Formula & Method & Remark & Electron Schottky barrier [eV] \\
\hline
fcc Al(100) on rock-salt KI(100) & ML-r2SCAN+rVV10 with HSE06 band edges & this method failed a lab check & 2.53 \\
δ-Ni2Si(101) on hexagonal Si3N4(0001) & ML-r2SCAN+rVV10 with HSE06 band edges & this method failed a lab check & 4.34 \\
tetragonal NbPd3(112) on monoclinic YNbO4(010) & ML-r2SCAN+rVV10 with HSE06 band edges & this method failed a lab check & 0.89 \\
cubic HfRu(110) on γ-AgI(110) & ML-r2SCAN+rVV10 with HSE06 band edges & this method failed a lab check & 0.47 \\
Fd-3m ScNi2(100) on P63/m Si3N4(10-10) & ML-r2SCAN+rVV10 with HSE06 band edges & this method failed a lab check & 3.25 \\
Im-3m W(111) on P-3m1 Nd2O2Te(0001) & ML-r2SCAN+rVV10 with HSE06 band edges & this method failed a lab check; 4f levels left out & 0.71 \\
cubic LiZn(100) on tetragonal SnF4(001) & ML-r2SCAN+rVV10 with HSE06 band edges & this method failed a lab check & -0.10 \\
AuCu3-type TmIn3(110) on pyrochlore La2Zr2O7(110) & ML-r2SCAN+rVV10 with HSE06 band edges & this method failed a lab check; 4f levels left out & 1.12 \\
Pnma CoB(110) on P-3m1 CaMg2Sb2(0001) & ML-r2SCAN+rVV10 with HSE06 band edges & this method failed a lab check & 0.68 \\
hexagonal Sc5Ge3(10-10) on orthorhombic AlInN2(100) [wurtzite (11-20)] & ML-r2SCAN+rVV10 with HSE06 band edges & this method failed a lab check & 0.47 \\
hexagonal Ti(0001) on 2H-AgAlO2(10-10) & ML-r2SCAN+rVV10 with HSE06 band edges & this method failed a lab check & 0.75 \\
Fm-3m Al(110) on Pnma SrV2O6(100) & ML-r2SCAN+rVV10 with HSE06 band edges & this method failed a lab check & 0.46 \\